| crystal | theory | remark | work of separation W_sep [J m⁻²] |
|---|---|---|---|
| Cu(111)–SnO2-terminated BaSnO3(001) interface | ML-r2SCAN+rVV10 | this method failed a lab check | 1.56 |